Ge3 Se2 Te1 (P3m1), carbon dopant on a tellurium site (C_Te), under the most favorable growth conditions for the defect / ML-r2SCAN+rVV10 with HSE06 band edges (remark: further charges may be stable) / formation energy with Fermi level in mid gap 2.33 eV
InS (I4/mmm), interstitial H / an ML model of the study of a defect (r2SCAN, against HSE06's band edges) (remark: further charges may be stable) / defect's formation energy in mid-gap, under the growth that favours it 1.33 eV
Ag1 Bi1 Hg2 S4 (I-42m), lead dopant on a bismuth site (Pb_Bi), under the most favorable growth conditions for the defect / ML-r2SCAN with HSE06 band edges (remark: further charges may be stable) / formation energy with Fermi level in mid gap 0.28 eV
Be1 O1 (P6_3mc), hydrogen in an interstitial position (H_i) / an ML model of the study of a defect (r2SCAN, against HSE06's band edges) (remark: further charges may be stable) / defect's formation energy in mid-gap, under the growth that favours it 3.81 eV